Surrogate-model predictions

* hexagonal GaS (0001)/CaFe2O4-type SrY2O4 (100): ML-estimated r2SCAN+rVV10 interfacial work of separation 0.4 J/m^2
* P-421m BaS3(100) on I4/mmm Bi2O2Se(112): ML-estimated r2SCAN+rVV10 interfacial work of separation 0.4 J/m^2
* α-CdP2 (100)/orthorhombic MgGeN2 (010): ML-estimated r2SCAN+rVV10 interfacial work of separation 1.4 J/m^2
* hexagonal TiSe (10-10)/tetragonal Ti5Se4 (100): ML-estimated r2SCAN+rVV10 interfacial work of separation 1.1 J/m^2
* rock-salt TbN (100)/c-BN (100): ML-estimated r2SCAN+rVV10 interfacial work of separation 4.4 J/m^2
* hexagonal NbB2 (0001)/orthorhombic NbB (010): ML-estimated r2SCAN+rVV10 interfacial work of separation 5 J/m^2
* Cmcm CaAg(001) on Pm-3m BaMoO3(110): ML-estimated r2SCAN+rVV10 interfacial work of separation 1.5 J/m^2
* cubic Ir (111)/trigonal Sc2C (0001): ML-estimated r2SCAN+rVV10 interfacial work of separation 4.9 J/m^2
* Re(0001) on CeO2(111) (fluorite structure): ML-estimated r2SCAN+rVV10 (remark: this method failed a lab check: a work of adhesion's change between two substrates) interfacial work of separation 2.2 J/m^2
* orthorhombic ZrSi (010)/cubic Cs2PtCl6 (100): ML-estimated r2SCAN+rVV10 (remark: this method failed a lab check: work of separation) interfacial work of separation 0.2 J/m^2
* P42/mnm TaO2(101) on R-3m HgIn(01-12): ML-estimated r2SCAN+rVV10 interfacial work of separation 1.4 J/m^2
* Pm-3m NbIr3(100) on Pm-3m HoHg(100): ML-estimated r2SCAN+rVV10 interfacial work of separation 4.4 J/m^2